Surrogate-model predictions

4H-SiC, complex of a Bi_C substitution and a Mg_Si substitution by ML-HSE06 => energy lowering upon pairing, Bi_C(+1) + Mg_Si(+1) → Bi_C–Mg_Si(+2) 2.07 eV